Estimates, from a fitted model

# ML-estimated lattice constant a [Å]; ML-estimated highest Γ-point phonon frequency [cm-1]; ML-estimated volume per atom [Å³]
TmNi₂CO₂ (#139): 4.20, 1055, 11.14
YDyP₂O₈ (#141): 7.0, 1078, 12.09
CaCu₂P₂ (#139): 3.92, 360, 15.84
P63mc Sr4KNb3O12: 5.93, 867, 14.15
Hg₀.₉₂₃₇Eu₀.₀₀₉₃Ba₂CuO₄.₁₆ (#123): 4.11, 627, 17.77
Ge₀.₆₂Sn₀.₃₈Sb₂Te₄ (#166): 4.26, 171, 30.9
TmMn₃B₂ (#191): 5.40, 630, 11.83
KBa₃Mn₄V₇Cu₃O₂₈ (#186): 7.1, 940, 13.55
Gd₄PtI (#216): 9.6, 151, 29.7
PrNiGe (#129): 4.25, 233, 20.0
GdErAs₂O₈ (#141): 7.2, 902, 13.30
K₃CrIr₂O₇ (#194): 5.43, 741, 13.52
P4/nmm HfGe0.92Te0.6S0.4: 3.80, 282, 19.67
Nb₃Ni₀.₅₂Au₀.₄₈ (#223): 5.29, 273, 16.95
La₀.₁₈₄Ce₀.₀₁₆Nd₀.₂Sm₀.₂Tb₀.₂Yb₀.₂P₆ (#221): 11.2, 524, 20.4
Ca₁₁Ge₄O₆ (#125): 6.4, 466, 19.95